# Surrogate-model predictions for possibly hypothetical materials

Zr₃GaC (space group Pm3̄m, no. 221) by ML-r2SCAN -> shear modulus 80 GPa